1. Cu2InAlS4 (I-42m), Mg on Cu's site: ML-r²SCAN with HSE06 band edges (remark: further charges may be stable) (+/0) thermodynamic transition level above the valence band edge 1.70 eV
2. ordered GaSb0.5As0.5 (P-4m2, No. 115), Si substitutional on Ga: ML-DFT-HSE06 (remark: further charges may be stable) (+/0) thermodynamic transition level above the valence band edge 0.63 eV
3. SrSnAs2 (I-42d, No. 122), Al substitutional on Sr: ML-DFT-HSE06 (remark: further charges may be stable) (+/0) thermodynamic transition level above the valence band edge 0.56 eV
4. ScTaO4 (P2/c, No. 13), Hf substitutional on Ta: ML-DD-RSH-CAM (remark: further charges may be stable) (+/0) thermodynamic transition level above the valence band edge 1.26 eV
5. Zn2SiSe4 (Pnma, No. 62), Se on the Si site: ML-r²SCAN with HSE06 band edges (remark: further charges may be stable) (+/0) thermodynamic transition level above the valence band edge 0.64 eV
6. SmWN3 (R3c, No. 161), H interstitial: ML-DD-RSH-CAM (remark: further charges may be stable; 4f levels left out) (+/0) thermodynamic transition level above the valence band edge 2.07 eV
7. InGa2As3 (Cc, No. 9), Sn substitutional on In: ML-r²SCAN+rVV10 with HSE06 band edges (remark: further charges may be stable) (+/0) thermodynamic transition level above the valence band edge 0.99 eV
8. HgSe3 (P-421m, No. 113), vacancy on the Se sublattice: ML-DD-RSH-CAM (remark: further charges may be stable) (+/0) thermodynamic transition level above the valence band edge 0.55 eV
9. La3NiGeS7 (P1, No. 1), Rh substitutional on La: ML-DFT-HSE06 (remark: further charges may be stable) (+/0) thermodynamic transition level above the valence band edge 0.22 eV
10. Ag2ScAlO4 (P-3m1, No. 164), Sn substitutional on Sc: ML-r²SCAN with HSE06 band edges (remark: further charges may be stable) (+/0) thermodynamic transition level above the valence band edge 2.69 eV
11. LiAg16Cu7P8S32 (I-4, No. 82), Zr substitutional on Cu: ML-DFT-HSE06 (remark: further charges may be stable) (+/0) thermodynamic transition level above the valence band edge 1.62 eV
12. Sr3Si2As4 (C2/c, No. 15), Se substitutional on As: ML-DFT-HSE06 (remark: further charges may be stable) (+/0) thermodynamic transition level above the valence band edge 1.49 eV
13. ScNbO4 (Pnc2, No. 30), Zr substitutional on Sc: ML-r²SCAN with HSE06 band edges (remark: further charges may be stable) (+/0) thermodynamic transition level above the valence band edge 4.19 eV
14. AlAs (F-43m), Au on As's site: ML-DFT-HSE06 (remark: further charges may be stable) (+/0) thermodynamic transition level above the valence band edge 0.52 eV
15. LiBeP (P4/nmm, No. 129), Ge substitutional on P: ML-DFT-HSE06 (remark: further charges may be stable) (+/0) thermodynamic transition level above the valence band edge 0.13 eV
16. Ag2CdGeTe3Se (Cm), P on Ge's site: ML-DFT-HSE06 (remark: further charges may be stable) (+/0) thermodynamic transition level above the valence band edge 0.61 eV
17. ZnGeAs2 (I-42d, No. 122), Sb substitutional on Ge: ML-DD-RSH-CAM (remark: further charges may be stable) (+/0) thermodynamic transition level above the valence band edge 1.17 eV
18. Ba3Al2F12 (Pnnm, No. 58), S substitutional on F: ML-DFT-HSE06 (remark: further charges may be stable) (+/0) thermodynamic transition level above the valence band edge 3.65 eV
19. BaMg2N2 (P-3m1, No. 164), O substitutional on N: ML-DFT-HSE06 (remark: further charges may be stable) (+/0) thermodynamic transition level above the valence band edge 2.24 eV
20. Rb2CaCd2S4 (C2/m, No. 12), S on the Ca site: ML-r²SCAN+rVV10 with HSE06 band edges (remark: further charges may be stable) (+/0) thermodynamic transition level above the valence band edge 0.68 eV
21. KC3O4N3 (C2/m, No. 12), H interstitial: ML-DFT-HSE06 (remark: further charges may be stable) (+/0) thermodynamic transition level above the valence band edge 0.65 eV
22. C16H12K2O6 (P21/c, No. 14), N substitutional on O: ML-DFT-HSE06 (remark: further charges may be stable) (+/0) thermodynamic transition level above the valence band edge 0.37 eV
23. TiO2 (I41/amd, No. 141), H interstitial: ML-r²SCAN with HSE06 band edges (remark: further charges may be stable) (+/0) thermodynamic transition level above the valence band edge 3.66 eV
24. Rb2Na4S3 (C2/m, No. 12), Cd substitutional on Na: ML-DFT-HSE06 (remark: further charges may be stable) (+/0) thermodynamic transition level above the valence band edge 2.89 eV
25. Cs16W7O29 (Pm, No. 6), vacancy on the O sublattice: ML-r²SCAN with HSE06 band edges (remark: further charges may be stable) (+/0) thermodynamic transition level above the valence band edge 2.72 eV
26. Sc2S3 (P21/c, No. 14), Fe substitutional on Sc: ML-r²SCAN+rVV10 with HSE06 band edges (remark: further charges may be stable) (+/0) thermodynamic transition level above the valence band edge 0.20 eV
27. CdSnAsP (I212121, No. 24), In substitutional on Cd: ML-DFT-HSE06 (remark: further charges may be stable) (+/0) thermodynamic transition level above the valence band edge 0.71 eV
28. CaB4S7 (Pmn21, No. 31), Cl substitutional on S: ML-DFT-HSE06 (remark: further charges may be stable) (+/0) thermodynamic transition level above the valence band edge 2.84 eV
29. Rb2SrCaAs2 (P-4m2, No. 115), Sr on the Rb site: ML-r²SCAN with HSE06 band edges (remark: further charges may be stable) (+/0) thermodynamic transition level above the valence band edge 1.92 eV
30. Rb2BeSiO4 (P63mc, No. 186), Mg substitutional on Rb: ML-DFT-HSE06 (remark: further charges may be stable) (+/0) thermodynamic transition level above the valence band edge 5.02 eV
31. BeZn4O5 (I-4m2, No. 119), interstitial Zn: ML-r²SCAN with HSE06 band edges (remark: further charges may be stable) (+/0) thermodynamic transition level above the valence band edge 3.01 eV
32. RuSi (P213, No. 198), B substitutional on Si: ML-r²SCAN with HSE06 band edges (remark: further charges may be stable) (+/0) thermodynamic transition level above the valence band edge 0.10 eV